Surrogate-model predictions

crystal; case; method; remark; result
monoclinic HfO2; interstitial Na next to interstitial O; surrogate HSE06; shallow levels aren't counted; ε(+1/-1) above the valence band maximum 2.14 eV
theta-Al2O3; complex of In replacing an Al atom and Se replacing an O atom; estimated HSE06; shallow levels aren't counted; ε(+2/+1) above the valence band maximum 1.04 eV